Machine-learning estimates, not calculations

HoTl (100) on top of YF$_3$ (111) by estimated r2SCAN+rVV10 (remark: this method failed a lab check: work of separation) → work of separation W$_{sep}$ 1.3 J m⁻²
I4/mcm Ba3SiO5(112) on 4H SiC(11-20) by estimated r2SCAN+rVV10 → work of separation W$_{sep}$ 0.5 J m⁻²
corundum-structured Al$_2$O$_3$ (0001) with a Mg (0001) overlayer by estimated r2SCAN+rVV10 (remark: this method failed a lab check: a work of adhesion's change between two substrates) → work of separation W$_{sep}$ 1 J m⁻²
SiO$_2$ (100) [P4$_1$2$_1$2] on top of VFeSb (110) by estimated r2SCAN+rVV10 → work of separation W$_{sep}$ 2.1 J m⁻²
TiB$_2$ (0001) on top of Ti$_2$AlC (0001) by estimated r2SCAN+rVV10 → work of separation W$_{sep}$ 8.4 J m⁻²
YbIn (110) on top of NaO (10$\bar{1}$0) by estimated r2SCAN+rVV10 (remark: this method failed a lab check: work of separation) → work of separation W$_{sep}$ 1.4 J m⁻²
Fm-3m Al(100) on Fm-3m AgBr(100) by estimated r2SCAN+rVV10 (remark: this method failed a lab check: work of separation) → work of separation W$_{sep}$ 1.1 J m⁻²
LaNi$_2$ (110) on top of CuAlS$_2$ (110) by estimated r2SCAN+rVV10 (remark: this method failed a lab check: work of separation) → work of separation W$_{sep}$ 2.2 J m⁻²
Fm-3m YB12(100) on P4/nmm SnO(001) by estimated r2SCAN+rVV10 (remark: this method failed a lab check: work of separation) → work of separation W$_{sep}$ 1.3 J m⁻²
NiSb (0001) on top of LiPb (11$\bar{2}$0) by estimated r2SCAN+rVV10 → work of separation W$_{sep}$ 1.9 J m⁻²
Pt$_2$Si$_3$ (10$\bar{1}$0) on top of LaMg (100) by estimated r2SCAN+rVV10 → work of separation W$_{sep}$ 3 J m⁻²
Pm-3n Mo3Ge(100) on P63mc CdS(11-20) by estimated r2SCAN+rVV10 (remark: this method failed a lab check: work of separation) → work of separation W$_{sep}$ 2 J m⁻²
GdAlO$_3$ (001) on top of ferroelectric orthorhombic HfO$_2$ (110) by estimated r2SCAN+rVV10 → work of separation W$_{sep}$ 2.6 J m⁻²
NbIr$_3$ (100) on top of Pt (111) by estimated r2SCAN+rVV10 → work of separation W$_{sep}$ 5.8 J m⁻²
P-4m2 AlInAs2(001) [zincblende (100)] on Pbcn Rh2S3(100) by estimated r2SCAN+rVV10 → work of separation W$_{sep}$ 1.3 J m⁻²
Tl (10$\bar{1}$0) on top of Ta$_2$N (10$\bar{1}$0) by estimated r2SCAN+rVV10 → work of separation W$_{sep}$ 1.9 J m⁻²
ThN (100) on top of Rb$_2$SnCl$_6$ (111) by estimated r2SCAN+rVV10 (remark: this method failed a lab check: work of separation) → work of separation W$_{sep}$ 2 J m⁻²
Bi$_2$MgO$_6$ (101) on top of TiO$_2$ (101) [P4$_2$/mnm] by estimated r2SCAN+rVV10 → work of separation W$_{sep}$ 1.5 J m⁻²
YH$_2$ (110) on top of Sr$_2$PdO$_3$ (001) by estimated r2SCAN+rVV10 (remark: this method failed a lab check: work of separation) → work of separation W$_{sep}$ 1.8 J m⁻²
HfSi (210) on top of Rb$_2$TeCl$_6$ (100) by estimated r2SCAN+rVV10 (remark: this method failed a lab check: work of separation) → work of separation W$_{sep}$ 0.4 J m⁻²
ZnAl$_2$O$_4$ (001) with an Ag (001) overlayer by estimated r2SCAN+rVV10 (remark: this method failed a lab check: a work of adhesion's change between two substrates) → work of separation W$_{sep}$ 0.8 J m⁻²
BaO (110) with a Ti (0001) overlayer by estimated r2SCAN+rVV10 (remark: this method failed a lab check: a work of adhesion's change between two substrates) → work of separation W$_{sep}$ 2.1 J m⁻²
ThRh$_3$ (110) on top of SrCuAs (10$\bar{1}$2) by estimated r2SCAN+rVV10 (remark: this method failed a lab check: work of separation) → work of separation W$_{sep}$ 2.7 J m⁻²
Si-terminated La$_2$SiO$_5$ (010) with a Re (0001) overlayer by estimated r2SCAN+rVV10 (remark: this method failed a lab check: a work of adhesion's change between two substrates) → work of separation W$_{sep}$ 1.1 J m⁻²